Estimates, from a fitted model

Columns: ML-estimated c lattice parameter [Angstrom]; ML-estimated mean atomic volume [Å³]; ML-estimated θ_D [K]; ML-estimated formation energy [eV atom⁻¹]
RbAgF4 [I4/mcm] | 11.7 18.17 178 -1.8
FePt0.9Ni0.1 [P4/mmm] | 4.58 13.54 317 -0.22
ErVFe11H [I4/mmm] | 5.0 12.41 401 -0.07
PbI4Se4S3 [P-3m1, #164] | 8.5 32.2 130 -0.15
EuMnPO [P4/nmm, #129] | 9.6 17.34 292 -1.9
Al4.74Li0.0732Mg1.7568Na1.14O12Si1.23 [P63/m, #176] | 10.1 11.27 669 -3.3
Sn3.408Si0.6P2.92 [R-3m, #166] | 24.5 22.9 280 -0.15
CsTbI3 [P63/mmc, #194] | 10.3 43.0 105 -1.7
Mo0.948Cd0.954Si0.398Ge0.7 [P6222, #180] | 6.2 16.96 327 -0.13
Ba10Ni3Sn7 [P63/mcm, #193] | 10.0 35.6 165 -0.65
Ba3CuTa2O9 [P-3m1, #164] | 7.1 13.66 369 -3.0
Mn3SiOs [I4/mcm] | 5.8 12.84 430 -0.23
V0.98Ti0.02Te2 [P-3m1, #164] | 6.7 24.7 165 -0.40
Gd6OsEu2 [P-62m, #189] | 6.2 33.3 154 -0.13
YPO3 [P63cm, #185] | 7.4 14.14 433 -3.2
CsCuF3 [P6522, #179] | 8.3 17.23 223 -2.4
Ag3CuHO3 [R3c] | 9.6 12.91 181 -0.45
MnRb(OsO4)3 [P63/m, #176] | 7.5 16.52 209 -1.3
SrZnSi [P63/mmc, #194] | 8.8 24.2 338 -0.45
CdRu2Ge2 [I4/mmm, #139] | 8.6 16.17 320 -0.19
Ho0.22Er1.78Ni1.78In [P4/mbm, #127] | 4.50 20.2 249 -0.55
CePdPt [P-62m, #189] | 5.1 19.51 194 -1.0
Cd0.993Pt0.007P2 [P6/mmm, #191] | 8.8 22.9 298 -0.20
BaEuCoCuO5 [P4mm] | 7.7 12.98 346 -2.2
HMnNbO4 [P4322, #95] | 8.2 10.86 468 -2.3
MnH4PO4 [I41/a, #88] | 8.0 9.88 397 -1.5
Bi0.4Li0.6Ti0.6Zr0.4O3 [R3c, #161] | 15.1 11.50 436 -2.8
YMnAsS [P4/nmm, #129] | 8.6 21.6 279 -1.4
GdNi1.61Fe1.39 [R-3m, #166] | 16.3 15.78 267 -0.24
Re0.81Ru0.19 [P63/mmc, #194] | 5.4 14.45 421 -0.09
KMnI3 [P63/mmc] | 8.2 37.5 118 -1.2
Cu2Zn0.3Co0.7SnS4 [I-4, #82] | 10.9 19.70 298 -0.51